These calculated values have been blurred a little, so none is exact

{"formula": "hexagonal BN", "case": "silicon replacing boron paired with silicon replacing boron", "xc": "approximate HSE06", "binding energy (positive if they attract) (Si_B(0) + Si_B(+1) → Si_B–Si_B(+1)) [eV]": 0.1}
{"formula": "3C-SiC", "sg": "F-43m", "case": "B on Si's site next to a vacancy of Si", "xc": "approximate HSE06", "remark": "B_Si–v_Si(0) can rearrange into a lower defect; B_Si–v_Si can rearrange into a lower defect", "transition level above valence band (0/-1) [eV]": 1.16}
{"formula": "2H-MoS2", "sg": "P63/mmc", "case": "Cl on S's site next to F on S's site", "xc": "approximate HSE06", "binding energy (positive if they attract) (between neutral defects) [eV]": -0.14}
{"formula": "2H-AlN", "case": "silicon replacing aluminum paired with scandium replacing aluminum", "xc": "approximate HSE06", "binding energy (positive if they attract) (Sc_Al(0) + Si_Al(+1) + e⁻ → Sc_Al–Si_Al(0)) [eV]": 0.69}
{"formula": "α-quartz SiO2", "sg": "P3_221", "case": "oxygen self-interstitial paired with tin replacing silicon", "xc": "approximate HSE06", "remark": "the host may rearrange around Sn_Si–O_i(-1)", "binding energy (positive if they attract) (Fermi level at mid-gap) [eV]": 0.5}
{"formula": "monoclinic HfO2", "sg": "P2_1/c", "case": "tantalum replacing hafnium paired with scandium replacing hafnium", "xc": "approximate HSE06", "binding energy (positive if they attract) (Sc_Hf(-1) + Ta_Hf(+1) → Sc_Hf–Ta_Hf(0)) [eV]": 0.3}
{"formula": "zinc-blende GaP", "sg": "F-43m", "case": "interstitial H next to interstitial H", "xc": "approximate HSE06", "binding energy (positive if they attract) (Fermi level at the valence band's top) [eV]": -0.53}
{"formula": "zinc-blende ZnS", "sg": "F-43m", "case": "silver replacing zinc", "xc": "approximate HSE06", "transition level above valence band (+1/0) [eV]": -0.24}
{"formula": "InGaZnO4", "sg": "P2/m", "case": "oxygen self-interstitial paired with magnesium replacing zinc, compositionally ordered alloy", "xc": "approximate HSE06", "transition level above valence band (+1/0) [eV]": 1.29}
{"formula": "β-Ga2O3", "sg": "C2/m", "case": "Ga vacancy", "xc": "approximate HSE06", "remark": "the host may rearrange around v_Ga(-2); v_Ga can rearrange into a lower defect", "transition level below conduction band (-1/-2) [eV]": 2.17}
{"formula": "tetragonal SrTiO3", "sg": "I4/mcm", "case": "vacancy of O next to a vacancy of Ti", "xc": "approximate HSE06", "remark": "sensitive to the host's soft mode; the perfect host can distort, which the reference lacks; the host may rearrange around v_O–v_Ti(+2); a lower state of v_O–v_Ti(+2) may be missing; the host may rearrange around v_Ti(0); v_Ti can rearrange into a lower defect", "binding energy (positive if they attract) (v_O(+2) + v_Ti(0) → v_O–v_Ti(+2)) [eV]": 0.89}
{"formula": "wurtzite GaN", "case": "scandium replacing gallium paired with cadmium replacing gallium", "xc": "approximate HSE06", "binding energy (positive if they attract) (Cd_Ga(0) + Sc_Ga(0) → Cd_Ga–Sc_Ga(0)) [eV]": 0.27}